* monoclinic K₆Nb₂GeBi₂S₁₃ [Cc]: ML-r²SCAN+rVV10 effective mass of holes 5 m0
* Na2Sc2ThS6 [P4mm]: ML-r2SCAN effective mass of holes 1.0 m0
* Sr3Sn4Se7 [R3], carriers: holes: ML-HSE06 with spin-orbit coupling where it matters, averaged at 300 K, over all directions average hole effective mass (HSE06) 0.4 m0
* orthorhombic MgHCl [Cmc2₁]: ML-r²SCAN+rVV10 effective mass of holes 2.2 m0
* triclinic Cs₇Ga₇HgAs₈P [P1]: ML-r2SCAN effective mass of holes 2.6 m0
* triclinic BaRe₂O₈·H₂O [P-1]: ML-r2SCAN effective mass of holes 13 m0
* C3H4N3ORbS3 [P-1]: ML-r²SCAN+rVV10 effective mass of holes 6 m0
* monoclinic Ba₂Ca₃Si₂N₆ [C2/c]: ML-r2SCAN effective mass of holes 1.8 m0